Estimates, from a fitted model

For each compound: ML-estimated highest zone-center phonon frequency [cm⁻¹]; ML-estimated Debye temperature [kelvins]; ML-estimated total thermal conductivity [W/(cm K)]; ML-estimated mean atomic volume [Å³ per atom]
Ca3Sb0.57Pb0.43N: 348 355 0.0185 23.2
PtPd2: 218 266 0.68 14.80
Ti6Zr2O: 472 337 0.107 17.04
Nb2SbO6 (P42/mnm): 878 423 0.0221 12.88
LiGaC: 606 680 0.211 10.77
Cu3TaV2PO12: 1126 399 0.0192 12.42
Cu1.6Ni0.4O: 591 220 0.0405 12.17
Pb3IO5F (P2_1/c, #14): 672 179 0.0069 17.98
CaNbN2: 636 671 0.180 12.03
Y0.04Al0.96N: 796 876 0.196 10.71
HfZnGe (P6_3/mmc, #194): 249 347 0.163 16.94
Rb3Fe2Br9 (P-3m1, #164): 251 135 0.0083 31.2
CaZr4Cu3O12 (Im-3, #204): 739 573 0.0298 11.25
NaCrCd2SnTe6: 241 151 0.0068 31.4
KNa2Mn3P4ClO14: 1162 462 0.0167 13.03
CrS1.8O0.2: 511 394 0.0429 16.48
Rb2RuF6: 597 221 0.0127 16.58
Na4CaP2: 260 380 0.0238 23.7
Na3Ta2NbO9: 919 482 0.0235 12.05
SbTeAg: 174 150 0.0054 27.7
HTiNO: 2126 571 0.053 9.73
Ca2CdMoO6 (Fm-3m, #225): 797 439 0.0224 12.71
MnAlPd8Mo4: 281 344 0.171 14.77
AgB6 (Pm-3m, #221): 1108 736 0.381 8.66